Estimates for ideal, clean interfaces

{"compound": "P6₃/mmc C(0001) deposited on P6₃/mcm Y₅Si₃(0001)", "method": "ML-r2SCAN+rVV10", "work of separation [J/m²]": 0.99}
{"compound": "P6₃/mmc TiSe(101̄0) deposited on I4/mcm CuAl₂(110)", "method": "ML-r2SCAN+rVV10", "work of separation [J/m²]": 1.14}
{"compound": "P6₃/mmc Ru₂B₃(101̄2) deposited on Pm3̄m LiTl(110)", "method": "ML-r2SCAN+rVV10", "work of separation [J/m²]": 2.48}
{"compound": "Im-3m Ta(110) on P42/mnm RuO2(100)", "method": "ML-r2SCAN+rVV10", "work of separation [J/m²]": 5.36}
{"compound": "Im3̄m Ta(111) deposited on F4̄3m ZnSe(110)", "method": "ML-r2SCAN+rVV10", "remark": "this method failed a lab check: work of separation", "work of separation [J/m²]": 2.34}
{"compound": "I4/mmm SrGa₄(112) deposited on F4̄3m ScNiSb(110)", "method": "ML-r2SCAN+rVV10", "remark": "this method failed a lab check: work of separation", "work of separation [J/m²]": 1.79}
{"compound": "Fm3̄m Co₂MnSi(110) deposited on Pa3̄ PtP₂(110)", "method": "ML-r2SCAN+rVV10", "remark": "this method failed a lab check: work of separation", "work of separation [J/m²]": 3.14}
{"compound": "I4/mcm Ta2Si(112) on R-3c Fe2O3(0001)", "method": "ML-r2SCAN+rVV10", "remark": "this method failed a lab check: work of separation", "work of separation [J/m²]": 3.54}
{"compound": "P6₃/m Nb₃Se₄(112̄0) deposited on P6₃/mmc TaS₂(0001)", "method": "ML-r2SCAN+rVV10", "work of separation [J/m²]": 0.42}
{"compound": "P6/mmm YCu₅(101̄0) deposited on Pm3̄m TbZn(100)", "method": "ML-r2SCAN+rVV10", "work of separation [J/m²]": 2.84}
{"compound": "Fd-3m YPt2(110) on P-421c Pd4S(100)", "method": "ML-r2SCAN+rVV10", "work of separation [J/m²]": 3.18}
{"compound": "R3̄m CdCN₂(011̄2) deposited on P6₃/mmc BN(0001)", "method": "ML-r2SCAN+rVV10", "work of separation [J/m²]": 0.38}
{"compound": "I4₁/amd Sn(100) deposited on Pnma Ni₂Si(001)", "method": "ML-r2SCAN+rVV10", "work of separation [J/m²]": 2.43}
{"compound": "Pmc2₁ AlInN₂(010) [wurtzite (10-10)] deposited on P4/nmm BiOBr(001)", "method": "ML-r2SCAN+rVV10", "work of separation [J/m²]": 0.4}
{"compound": "I4₁/amd YVO₄(100) deposited on P3̄m1 Ge₂As₂Te₅(0001)", "method": "ML-r2SCAN+rVV10", "work of separation [J/m²]": 0.34}
{"compound": "P4/mmm BaNb₄O₆(001) deposited on P4/nmm TmOI(001)", "method": "ML-r2SCAN+rVV10", "remark": "this method failed a lab check: work of separation", "work of separation [J/m²]": 0.59}